Estimated by a model fitted to DFT

ZrCoBi(110) [F-43m] covered by LuMg(110) [Pm-3m] by ML-predicted r2SCAN+rVV10 (remark: this method failed a lab check: work of separation) → work of separation 2.4 J/m²
PrOBr(001) [P4/nmm] covered by Cr(110) [Im-3m] by ML-predicted r2SCAN+rVV10 (remark: this method failed a lab check: work of separation) → work of separation 0.6 J/m²